Neural-network predictions

ML-r²SCAN run on tetragonal NaBrO₄ in I4₁/amd finished: effective mass of a hole (m*_h) = 6 m0
ML-r2SCAN+rVV10 run on monoclinic MgAl₂Cl₈ in C2/c finished: effective mass of a hole (m*_h) = 8 m0
ML-r²SCAN run on trigonal Mg₂ZnO₃ in P-3m1 finished: effective mass of a hole (m*_h) = 2.3 m0
ML-r2SCAN+U+rVV10 run on Cd2MgBr6 in P-31m finished: effective mass of a hole (m*_h) = 2.1 m0
ML-r²SCAN run on triclinic Al₃Zn₄Ga₇SO₁₈ in P-1 finished: effective mass of a hole (m*_h) = 4 m0
ML-r2SCAN+rVV10 run on monoclinic Rb₂TiSb₂Te₆ in C2/m finished: effective mass of a hole (m*_h) = 0.4 m0
ML-r2SCAN+rVV10 run on orthorhombic perovskite NaMgH₃ finished: effective mass of a hole (m*_h) = 1.3 m0
ML-r2SCAN+U+rVV10 run on trigonal CoSn₂F₆ in P-3 finished: effective mass of a hole (m*_h) = 4 m0
ML-r²SCAN run on monoclinic RaBe₂Si₄Se₂O₉ in P2₁/c finished: effective mass of a hole (m*_h) = 4 m0
ML-r2SCAN+U run on trigonal FrCrW₂O₈ in P-3m1 finished: effective mass of a hole (m*_h) = 6 m0
ML-r²SCAN run on orthorhombic K₂PdO₂ in Immm finished: effective mass of a hole (m*_h) = 3.1 m0
an ML model of a calculation of effective masses (r2SCAN on HSE06+D3's structure, without spin-orbit coupling) run on Bi2B4Te9 in P21/m finished: ⟨m_h*⟩ = 0.5 m0
ML-r²SCAN run on monoclinic Ba₂B₅O₉(OH) in P2₁/c finished: effective mass of a hole (m*_h) = 13 m0
ML-r2SCAN+rVV10 run on trigonal NaYZnCl₆ in P-31c finished: effective mass of a hole (m*_h) = 5 m0
ML-r2SCAN+rVV10 run on NaAg2InCl6 in R3 finished: effective mass of a hole (m*_h) = 4 m0
ML-r2SCAN+U run on monoclinic CeMo₄Rh₃F₂₄ in P2₁ finished: effective mass of a hole (m*_h) = 26 m0